formula; functional; remark; n-SBH [eV]
hexagonal hafnium(0001) contact to orthorhombic lanthanum indate (100); ML-r²SCAN+rVV10 with HSE06 band edges; this method failed a lab check; 0.46
cubic lutetium monosulfide (100) contact to cubic lithium bromide (100); ML-r²SCAN+rVV10 with HSE06 band edges; this method failed a lab check; 1.23
cubic platinum(111) contact to rhombohedral RbDyO2(10-14); ML-r²SCAN+rVV10 with HSE06 band edges; "this method failed a lab check; 4f levels left out"; 2.86
cubic sodium(111) contact to rhombohedral copper gallium oxide (01-12); ML-r²SCAN+rVV10 with HSE06 band edges; this method failed a lab check; 0.26